According to ML-r2SCAN+rVV10, HfGeS (P4/nmm, tetragonal) has a 650 nm reflectance of 42.3 %.
According to ML-r2SCAN, CaV4Bi6 (I-42m, tetragonal) has a 650 nm reflectance of 50.8 %.
At the ML-r2SCAN+rVV10 level, ScYRu (I4mm, tetragonal) shows a 650 nm reflectance of 49.9 %.
At the ML-r2SCAN+rVV10 level, Ti2CuNiSb5 (P-4m2, tetragonal) shows a 650 nm reflectance of 55.2 %.
At the ML-r2SCAN+rVV10 level, La4AuAsSe2 (P2/m) shows a 650 nm reflectance of 26.4 %.
At the ML-r2SCAN level, Y2IrAl (P21/m, monoclinic) shows a 650 nm reflectance of 58.4 %.
At the ML-r2SCAN level, Bi5V (P-1, triclinic) shows a 650 nm reflectance of 62.6 %.
At the ML-r2SCAN level, Ca6Al8Co2Si16Pd (P-1, triclinic) shows a 650 nm reflectance of 51.3 %.
At the ML-r2SCAN level, Sr5In5Pd3Pt2Au20 (P63/mmc, hexagonal) shows a 650 nm reflectance of 62.2 %.
At the ML-r2SCAN level, NbNi2 (P6/mmm, hexagonal) shows a 650 nm reflectance of 58.7 %.
At the ML-r2SCAN level, PtZn7 (Fm-3m, cubic) shows a 650 nm reflectance of 77.8 %.
At the ML-r2SCAN level, HfPd6Pt5 (Immm, orthorhombic) shows a 650 nm reflectance of 68.9 %.
At the ML-r2SCAN level, Zn2Pd3Au3 (R32) shows a 650 nm reflectance of 61.5 %.
According to ML-r2SCAN, U2TiMnTeN3 (Ima2, orthorhombic) has a 650 nm reflectance of 40.5 %.
According to ML-r2SCAN, TaGaSb (Fmmm, orthorhombic) has a 650 nm reflectance of 48.9 %.
At the ML-r2SCAN level, Mg15In2Ag6Rh2 (Pn-3, cubic) shows a 650 nm reflectance of 71.5 %.